# Surrogate-model predictions for possibly hypothetical materials

Q: What does ML-r²SCAN give for amorphous As51Ge31S18 (remark: a learned potential made the glass)?
A: The static relative permittivity εr is 17.6.